{"compound": "amorphous calcium bismuth tungsten oxide (Bi/(Ca+Bi+W) = 0.3, W/(Ca+Bi+W) = 0.17)", "method": "ML-r²SCAN+rVV10", "remark": "a learned potential made the glass", "density ρ [g/cc]": 5.8}
{"compound": "amorphous Co60Ni20Y17Al3", "method": "ML-r2SCAN", "remark": "a learned potential made the glass", "density ρ [g/cc]": 7.5}
{"compound": "amorphous Fe54B46", "method": "ML-r2SCAN", "remark": "a learned potential made the glass", "density ρ [g/cc]": 6.7}
{"compound": "amorphous AlHfZrON (14.6 at.% Al, 12.9 at.% Hf, 12.9 at.% Zr, 31.6 at.% O and 28 at.% N)", "method": "ML-r²SCAN+rVV10", "remark": "a learned potential made the glass", "density ρ [g/cc]": 6.4}
{"compound": "amorphous Zr33La28Ta20Al19 oxide", "method": "ML-r²SCAN+rVV10", "remark": "a learned potential made the glass", "density ρ [g/cc]": 6.0}
{"compound": "amorphous Fe–Sb–Te–S (5 at.% Fe, 46 at.% Sb, 40 at.% Te and 9 at.% S)", "method": "ML-r²SCAN+rVV10", "remark": "a learned potential made the glass", "density ρ [g/cc]": 5.7}
{"compound": "amorphous silicon aluminum zirconium oxide (Al/(Si+Al+Zr) = 0.21, Zr/(Si+Al+Zr) = 0.19)", "method": "ML-r²SCAN+rVV10", "remark": "a learned potential made the glass", "density ρ [g/cc]": 2.9}
{"compound": "amorphous Mg9Ge91", "method": "ML-r²SCAN+rVV10", "remark": "a learned potential made the glass", "density ρ [g/cc]": 5.1}
{"compound": "amorphous hafnium aluminum lanthanum oxide (Al/(Hf+Al+La) = 0.35, La/(Hf+Al+La) = 0.22)", "method": "ML-r²SCAN+rVV10", "remark": "a learned potential made the glass", "density ρ [g/cc]": 6.8}
{"compound": "amorphous Hf73Sr19Al8 oxide", "method": "ML-r²SCAN+rVV10", "remark": "a learned potential made the glass", "density ρ [g/cc]": 8.0}
{"compound": "amorphous hafnium tungsten oxide (W/(Hf+W) = 0.14)", "method": "ML-r²SCAN+rVV10", "remark": "a learned potential made the glass", "density ρ [g/cc]": 8.8}
{"compound": "amorphous Al92Zr8 oxide", "method": "ML-r²SCAN+rVV10", "remark": "a learned potential made the glass", "density ρ [g/cc]": 3.4}
{"compound": "amorphous SiBON (29.4 at.% Si, 13.2 at.% B, 14.9 at.% O and 42.5 at.% N)", "method": "ML-r²SCAN+rVV10", "remark": "a learned potential made the glass", "density ρ [g/cc]": 2.7}
{"compound": "amorphous Y48Sb47B5 oxynitride with 59% N", "method": "ML-r²SCAN+rVV10", "remark": "a learned potential made the glass", "density ρ [g/cc]": 5.4}
{"compound": "amorphous hafnium titanium lutetium scandium oxide (Ti/(Hf+Ti+Lu+Sc) = 0.2, Lu/(Hf+Ti+Lu+Sc) = 0.18, Sc/(Hf+Ti+Lu+Sc) = 0.16)", "method": "ML-r²SCAN+rVV10", "remark": "a learned potential made the glass", "density ρ [g/cc]": 7.6}
{"compound": "Fe–La–Mo–P glass (41 at.% Fe, 41 at.% La, 8 at.% Mo and 10 at.% P)", "method": "ML-r2SCAN", "remark": "a learned potential made the glass", "density ρ [g/cc]": 6.6}
{"compound": "Zr–Cu–Ni–P glass (36 at.% Zr, 25 at.% Cu, 21 at.% Ni and 18 at.% P)", "method": "ML-r2SCAN", "remark": "a learned potential made the glass", "density ρ [g/cc]": 7.1}
{"compound": "amorphous Ag81Ca19 oxynitride with 40% N", "method": "ML-r²SCAN+rVV10", "remark": "a learned potential made the glass", "density ρ [g/cc]": 6.8}
{"compound": "amorphous Ge–Sb–Te–S (23 at.% Ge, 9 at.% Sb, 17 at.% Te and 51 at.% S)", "method": "ML-r²SCAN+rVV10", "remark": "a learned potential made the glass", "density ρ [g/cc]": 3.7}
{"compound": "amorphous lithium boron aluminum oxide (B/(Li+B+Al) = 0.3, Al/(Li+B+Al) = 0.22)", "method": "ML-r²SCAN+rVV10", "remark": "a learned potential made the glass", "density ρ [g/cc]": 2.4}
{"compound": "Ta–Sn–As glass (64 at.% Ta, 21 at.% Sn and 15 at.% As)", "method": "ML-r²SCAN+rVV10", "remark": "a learned potential made the glass", "density ρ [g/cc]": 13.1}
{"compound": "amorphous hafnium aluminum scandium oxide (Al/(Hf+Al+Sc) = 0.37, Sc/(Hf+Al+Sc) = 0.08)", "method": "ML-r²SCAN+rVV10", "remark": "a learned potential made the glass", "density ρ [g/cc]": 7.2}
{"compound": "amorphous B47Si40Al13 oxide", "method": "ML-r²SCAN+rVV10", "remark": "a learned potential made the glass", "density ρ [g/cc]": 2.1}
{"compound": "amorphous aluminum titanium lanthanum oxide (Ti/(Al+Ti+La) = 0.18, La/(Al+Ti+La) = 0.12)", "method": "ML-r²SCAN+rVV10", "remark": "a learned potential made the glass", "density ρ [g/cc]": 3.8}